compound & theory & interfacial energy [J m-2] \\
\hline
NbGe2/InGaP2(110) interface & ML-r2SCAN & 1.00 \\